Values estimated by a neural network for materials that may not exist

Calculations on a MgF2 (101) [P4_2/mnm]/Cu3TaSe4 (100) [P-43m] heterostructure with ML-r2SCAN+rVV10 with HSE06 band edges yield a valence-band edge of MgF2 above that of Cu3TaSe4 of -5.1 eV.

With ML-HSE06 + SOC, we obtain for the junction between Zn0.0625Mg0.9375S0.0625Se0.9375 and In0.9375Al0.0625P, pseudomorphic on InAs(001) (remark: this method failed a lab check) a valence-band edge of Zn0.0625Mg0.9375S0.0625Se0.9375 above that of In0.9375Al0.0625P of -1.3 eV.

Calculations on the Ca-Mg-Zn compound Ca6Mg5Zn [Cmmm, No. 65] with ML-r2SCAN yield a shear modulus μ of 16 GPa.

With ML-r2SCAN+rVV10 with HSE06 band edges, we obtain for a KErS2 (0001) [R-3m]/GaN (110) [F-43m] heterostructure (remark: 4f levels left out) a valence-band edge of KErS2 above that of GaN of 2.6 eV.

With an ML model of the study of a defect (r2SCAN, against HSE06's band edges), we obtain for C in an interstitial position (C(i)) in Cu2HgGeS4 [Pmn2_1, No. 31] (remark: further charges may be stable) a defect formation energy at mid-gap under the most favorable growth conditions of 3.5 eV.

Calculations on a-SiO2/(Ac,Ge)O_x/a-HfO2 (Ac:Ge = 50:50 in the interlayer) with ML-r2SCAN (remark: a learned potential made the glass; this method failed a lab check; the HfO2 is largely crystalline) yield a ΔVt of -0.41 V.

With ML-r2SCAN, we obtain for Sr6BiAl(BO3)6 [R-3, No. 148] a shear modulus μ of 48 GPa.

With ML-r2SCAN+U, we obtain for calcium cerium fluoride (Ca2CeF8) [C2/m, No. 12] (for T = 300 K) a κ_lat without phonon-isotope scattering of 2.3 W/(m K).

Calculations on gadolinium zinc manganese selenide (Gd2ZnMnSe5) [Cmc2_1, No. 36] with ML-HSE06 yield a predicted VBM–CBM gap of 1.8 eV.

Calculations on Hf2Cr4Ge3C3 [C2/c, No. 15] with ML-r2SCAN yield an unscreened plasma frequency of 1.9 eV.

With ML-r2SCAN, we obtain for copper gold selenide (CuAuSe) [P2_1/m, No. 11] a bulk modulus B of 43 GPa.

Calculations on the (010) surface of Na2AgAuRh2 [Fmmm] with ML-r2SCAN yield a surface energy σ of 0.7 J m-2.

With ML-r2SCAN with HSE06 band edges, we obtain for diamond (111) covered by Y5Si3 (remark: this method failed a lab check) an E_c − E_F at the interface of 4.0 eV.

With ML-r2SCAN+rVV10, we obtain for amorphous Al61B16Ba15Si8 oxide (remark: a learned potential made the glass) a mass per unit volume of 3.3 g/cm3.

Calculations on the (110) surface of IrAsS [P213] (from the bulk band edges) with ML-r2SCAN yield an IP of 5.7 eV.

With ML-r2SCAN+rVV10, we obtain for CaO (100) [Fm-3m] on top of NdPO4 (010) [P2_1/c] (remark: this method failed a lab check) a work per unit area to separate the interface into two free surfaces of 0.7 J m-2.

Calculations on Cs10Li5Al3Ga2Cl30 [P31m, No. 157] with ML-r2SCAN+rVV10 yield a shear modulus μ of 9 GPa.

Calculations on Li2(BH4)(NH2) [R-3] with ML-r2SCAN yield a shear modulus μ of 8 GPa.

With ML-TASK, we obtain for Mg3ZnSe4 [P-43m] a predicted VBM–CBM gap of 4.1 eV.

Calculations on the (221) facet of Nb-Zn compound NbZn3 [Pm-3m, No. 221] with ML-r2SCAN yield a surface energy σ of 2.2 J m-2.

Calculations on the junction between BaTiO3 and Ba0.5Sr0.5HfO3, pseudomorphic on La0.5Y0.5ScO3(001) with an ML model of a dielectric-dependent hybrid + SOC (remark: this method failed a lab check) yield a valence-band edge of BaTiO3 above that of Ba0.5Sr0.5HfO3 of 0.8 eV.

With ML-r2SCAN and HSE06, we obtain for cesium sodium thorium selenide (Cs2Na2ThSe4) [C2/m, No. 12] a high-frequency relative permittivity of 4.2.

Calculations on Ti3VC4 [Cmmm] with ML-r2SCAN yield an enthalpy of formation of -0.9 eV per atom.

With ML-r2SCAN, we obtain for Cu at infinite dilution in bct In an enthalpy of solution from the pure element of 0.8 eV.